The (110) surface of SrZnTe2 (space group Pmn21) (from the bulk band edges) was studied in ML-HSE06 hybrid DFT, where its IP equals 5.08 eV.
Within an ML model of the study of a defect (r2SCAN+rVV10, against HSE06's band edges), a silicon atom occupying an antimony lattice site in SbS$_2$ (space group P2$_1$) (remark: further charges may be stable) is found to have a defect formation energy at mid-gap under the most favorable growth conditions of 1.61 eV.
amorphous Ti51Zr30Fe19 was studied in ML-r2SCAN meta-GGA (remark: a learned potential made the glass; the modulus is about 15% above a fully relaxed glass's), where its Young's modulus of elasticity equals 77 GPa.
Within ML-r2SCAN meta-GGA, gallium deposited on InAlP$_2$ (001) is found to have an energy per unit interface area of 0.32 J/m2.
Within ML-r2SCAN+rVV10, the X$_1$-La$_2$SiO$_5$ (010)/orthorhombic sodium pentasulfide (011) interface (remark: this method failed a lab check) is found to have a W$_{sep}$ of 0.56 J/m2.
amorphous indium-silicon-selenium (19 at.% In, 50 at.% Si and 31 at.% Se) was studied in ML-r2SCAN with HSE06's shift (remark: a learned potential made the glass; this method failed a lab check), where its predicted Tauc band gap equals 1.01 eV.
A scandium self-interstitial in ScO$_2$H (space group R$\bar{3}$m) was studied in ML-HSE06 hybrid DFT (remark: further charges may be stable), where its (+/0) charge transition level above the VBM equals 5.37 eV.
amorphous Te-doped SrO (19 cation % Te) was studied in ML-r2SCAN+rVV10 (remark: a learned potential made the glass), where its density ρ equals 4.79 g/cm³.
Within ML-r2SCAN+rVV10 with HSE06 band edges, Im-3m Ta(111) on P63/mmc Li3As(0001) (remark: this method failed a lab check) is found to have a Schottky barrier to the conduction band of -0.19 eV.
amorphous S78Ge16B6 oxide was studied in ML-r2SCAN+rVV10 (remark: a learned potential made the glass), where its Young's modulus of elasticity equals 42.4 GPa.
titanium dioxide (110) (rutile structure) covered by osmium (0001) was studied in ML-r2SCAN+rVV10 with HSE06 band edges, where its Schottky barrier to the conduction band equals 0.55 eV.
NiZnGeO$_4$ (space group P4$_1$22) (T = 300 K) was studied in ML-r2SCAN+U, where its phonon thermal conductivity of the isotopically pure crystal equals 21.8 W m-1 K-1.